Rough figures, taken from calculations and perturbed at random.

Approximate r2SCAN meta-GGA | an interstitial Li atom at the Si0.5Ge0.5-on-Si(111) interface (1.95 x 10^14 cm^-2) (remark: the alloy is an ordered stand-in) | segregation energy (from the interior of Si) | -0.02 eV
Entry for the PbSn0.5Ti0.5O3/SrHfO3 heterojunction grown on SrHfO3(001) (remark: this method failed a lab check: barrier for electrons): approximate dielectric-dependent hybrid with spin–orbit coupling electron barrier from the first layer into the second = 2.24 eV.
We report the approximate HSE06 hybrid DFT segregation energy (from the interior of In0.5Al0.5P) for S substituting for P at the In0.5Al0.5P/In0.5Ga0.5P(001) heterointerface (1.55 x 10^14 cm^-2) as 0.0 eV.
According to approximate r2SCAN meta-GGA, the upper bound on the migration barrier (in all three dimensions) for H_i diffusion in SnO2 (P42/mnm, rutile, 1+ charge state) equals 1.47 eV.
Here the valence band offset (In0.5Al0.5P less In0.5Ga0.5P) for the interface of In0.5Al0.5P grown on (001) In0.5Ga0.5P is given by approximate HSE06 hybrid DFT as about -0.38 eV.
Question: For a pair made of a gallium substitutional on magnesium and a boron substitutional on magnesium in MgO, what is the binding energy (positive if they attract) (B_Mg(+1) + Ga_Mg(+1) → B_Mg–Ga_Mg(+2)) in approximate r2SCAN meta-GGA? Answer: about 0.0 eV.
When a rhombohedral NaTmS2(0001)/fluorite CaF2(111) stack (remark: 4f levels left out) is treated with approximate r2SCAN+rVV10 with HSE06 band edges, the conduction offset (film less substrate) is about -0.63 eV.
Applied to fcc Co(110) on a half-Heusler YNiSb(110) substrate (remark: this method failed a lab check: a barrier's change between two metals on one substrate), approximate r2SCAN+rVV10 with HSE06 band edges gives the hole barrier as about 0.9 eV.
For a trigonal BaMg2As2(10-11)/orthorhombic BeSiN2(100) stack, the approximate r2SCAN+rVV10 with HSE06 band edges valence offset (film less substrate) is 2.2 eV.
In the case of AlAs0.3125P0.6875/GaAs0.9375P0.0625 on GaAs(001), the hole barrier from the first layer into the second from approximate HSE06 with spin–orbit coupling is about -0.83 eV.
The binding energy (positive if they attract) (between neutral defects) that approximate HSE06 hybrid DFT assigns to a pair made of hydrogen in an interstitial position and a fluorine substitutional on oxygen in monoclinic ZrO2 (P21/c) is 2.2 eV.
What does approximate HSE06 hybrid DFT give for the binding energy (positive if they attract) (N_O(+2) + v_Y(0) → N_O–v_Y(+2)) of N on O's site next to a vacancy of Y in cubic Y2O3 (Ia-3)? about 5.6 eV.
The approximate HSE06 hybrid DFT result for the binding energy (positive if they attract) (between neutral defects) of S on C's site next to a vacancy of C in C (Fd-3m) is 11.6 eV.
In the approximate r2SCAN+rVV10 with HSE06 band edges description of WTeSe on PtSe2, the electron barrier from the lower sheet into the upper is about 0.7 eV.
We consider a CsCl-type TbZn(111)/cubic ScAl3(111) stack, for which the approximate r2SCAN+rVV10 work of separation is about 1.96 J/m².
